Estimates, from a fitted model

Columns: ML-estimated band-gap energy [electronvolts]; ML-estimated Debye temperature [K]
ErBi₀.₉Pr₀.₁W₂O₉ is 3.31 320
Ti₂SbS₄ is 0.32 313
CeCd₃P₁.₅As₁.₅ is 0.62 230
Cs2Sn0.97Au0.03I5.89 is 1.22 97.4
NaLaP₄O₁₂ is 7.76 437
Cu₂.₀₅Mn₀.₉₇₀₂Ti₀.₀₀₉₈Sn₀.₉₉Se₄ is 1.23 221
Cd₀.₄₃Be₀.₅S₀.₅₇Te₀.₅ is 2.30 248
Li₃Zn₁.₉Sr₀.₁SbO₆ is 4.23 518